Rough figures, taken from calculations and perturbed at random

With approximate hybrid DFT (HSE06), we obtain for F on O's site next to Ge on In's site in bixbyite In2O3 [Ia-3] a binding energy (positive if they attract) (between neutral defects) of -0.14 eV.

Calculations on Hf on Si's site next to a vacancy of N in β-Si3N4 [P63/m] with approximate hybrid DFT (HSE06) yield a binding energy (positive if they attract) (Hf_Si(0) + v_N(0) → Hf_Si–v_N(0)) of 1.91 eV.

With approximate hybrid DFT (HSE06), we obtain for the zinc–vacancy complex (ZnGa–VGa) in cubic gallium phosphide (remark: Zn_Ga–v_Ga can rearrange into a lower defect; v_Ga can rearrange into a lower defect) a binding energy (positive if they attract) (Zn_Ga(-1) + v_Ga(-2) → Zn_Ga–v_Ga(-3)) of 0 eV.

With approximate hybrid DFT (HSE06), we obtain for the germanium–hydrogen complex (Ge_La–H_i) in hexagonal lanthana (remark: the host may rearrange around Ge_La–H_i(0)) a binding energy (positive if they attract) (Ge_La(+1) + H_i(-1) → Ge_La–H_i(0)) of 0.91 eV.

Calculations on Ca on Al's site next to Cl on O's site in alpha-Al2O3 [R-3c] with approximate hybrid DFT (HSE06) yield a binding energy (positive if they attract) (Ca_Al(-1) + Cl_O(+1) → Ca_Al–Cl_O(0)) of 0.93 eV.

Calculations on Lu on Hf's site next to Lu on Hf's site in monoclinic HfO2 [P21/c] with approximate hybrid DFT (HSE06) yield a binding energy (positive if they attract) (Fermi level at mid-gap) of -0.38 eV.

With approximate hybrid DFT (HSE06), we obtain for the beryllium–phosphorus complex (BeGa–PN) in wurtzite gallium nitride [P6_3mc] (remark: Be_Ga–P_N can rearrange into a lower defect) a binding energy (positive if they attract) (Be_Ga(-1) + P_N(0) → Be_Ga–P_N(-1)) of 0.35 eV.

Calculations on the germanium–hafnium complex (GeAl–HfAl) in wurtzite aluminum nitride with approximate hybrid DFT (HSE06) yield a binding energy (positive if they attract) (Ge_Al(+1) + Hf_Al(+1) → Ge_Al–Hf_Al(+2)) of -0.83 eV.

With approximate hybrid DFT (HSE06), we obtain for the nitrogen–silicon complex (NO–SiGa) in InGaZnO4 (IGZO) [P2/m] (an ordered alloy) a binding energy (positive if they attract) (N_O(-1) + Si_Ga(+1) → N_O–Si_Ga(0)) of 0.23 eV.

With approximate hybrid DFT (HSE06), we obtain for the gallium–tellurium complex (GaSi–TeSi) in c-silicon a binding energy (positive if they attract) (between neutral defects) of 2.46 eV.

Calculations on the sulfur–fluorine complex (S_C–F_i) in 4H-silicon carbide with approximate hybrid DFT (HSE06) yield a binding energy (positive if they attract) (between neutral defects) of 3.92 eV.

With approximate hybrid DFT (HSE06), we obtain for the phosphorus–antimony complex (PGe–SbSi) in zinc-blende Si0.5Ge0.5 (an ordered alloy) a binding energy (positive if they attract) (P_Ge(+1) + Sb_Si(+1) + 2 e⁻ → P_Ge–Sb_Si(0)) of 0.57 eV.